At the ML-r2SCAN level, the (100) face of tetragonal Ba6HfSnO10 (P4/mmm, no. 123) shows a surface energy per unit area of 0.80 J m⁻².